Machine-learning estimates, not calculations

Pt(111) on Cu2CdSiTe4(110) | estimated r2SCAN+rVV10 (remark: this method failed a lab check: work of separation) | ideal work of separation 1.82 J m⁻²
Al-terminated Ti2AlN(0001) (211 MAX type)/Ce(001) interface | estimated r2SCAN+rVV10 (remark: this method has passed no lab check, and failed one on pairs that react) | ideal work of separation 2.43 J m⁻²
R-3m PdCoO2(0001) on Fm-3m K2Te(111) | estimated r2SCAN+rVV10 (remark: this method failed a lab check: work of separation) | ideal work of separation 1.48 J m⁻²
R32 Ni3S2(10-11) on R-3 La4Ti3O12(10-14) | estimated r2SCAN+rVV10 (remark: this method failed a lab check: work of separation) | ideal work of separation 0.78 J m⁻²
MgO(100) on CsCuO(110) | estimated r2SCAN+rVV10 | ideal work of separation 0.21 J m⁻²
Ba2ZnSb2(010) on Cs2SnCl6(100) | estimated r2SCAN+rVV10 | ideal work of separation 0.26 J m⁻²
Ga2Te5(100) on InS(010) | estimated r2SCAN+rVV10 | ideal work of separation 0.2 J m⁻²
CoSi2(110) on tetragonal MoO2(100) | estimated r2SCAN+rVV10 | ideal work of separation 1.94 J m⁻²